Estimates for ideal, clean interfaces

Calculations on a film of TiSi2(010) (Fddd) on tetragonal LaOF(100) with ML-predicted r2SCAN+rVV10 (remark: this method failed a lab check: work of separation) yield an ideal work of separation (W_sep) of 1.03 J m-2.

Calculations on I4/mmm Hf3Te2(001) on P4/nmm LaOBr(001) with ML-predicted r2SCAN+rVV10 (remark: this method failed a lab check: work of separation) yield an ideal work of separation (W_sep) of 0.23 J m-2.

Calculations on a film of hexagonal Nb2GaC(0001) on hexagonal YGa2(0001) with ML-predicted r2SCAN+rVV10 yield an ideal work of separation (W_sep) of 3.7 J m-2.

With ML-predicted r2SCAN+rVV10, we obtain for Cmc21 Si2N2O(110) on Cmcm NaAlF4(010) an ideal work of separation (W_sep) of 0.91 J m-2.

Calculations on an In(101)/KTaO3(110) stack with ML-predicted r2SCAN+rVV10 (remark: this method failed a lab check: a work of adhesion's change between two substrates) yield a separation work of 0.62 J m-2.

With ML-predicted r2SCAN+rVV10, we obtain for a film of cubic NbRuSb(100) on trigonal HfS2(0001) an ideal work of separation (W_sep) of 1.09 J m-2.

Calculations on an Ag(001)/ZrSi(210) stack with ML-predicted r2SCAN+rVV10 (remark: this method has passed no lab check, and failed one on pairs that react) yield a separation work of 2.14 J m-2.

Calculations on a La(001)/rutile-structured TiO2(100) stack with ML-predicted r2SCAN+rVV10 (remark: this method failed a lab check: a work of adhesion's change between two substrates) yield a separation work of 1.89 J m-2.

With ML-predicted r2SCAN+rVV10, we obtain for a film of tetragonal V8N(110) on WC-type ZrTe(10-10) an ideal work of separation (W_sep) of 1.94 J m-2.

With ML-predicted r2SCAN+rVV10, we obtain for a film of tetragonal CuAl2(211) on orthorhombic V3B4(001) an ideal work of separation (W_sep) of 4.08 J m-2.

Calculations on a film of cubic BaZrO3(100) on cubic Ge(100) with ML-predicted r2SCAN+rVV10 yield an ideal work of separation (W_sep) of 1.47 J m-2.

With ML-predicted r2SCAN+rVV10, we obtain for a film of monoclinic ScTaO4(110) on cubic Ar(100) an ideal work of separation (W_sep) of 0.15 J m-2.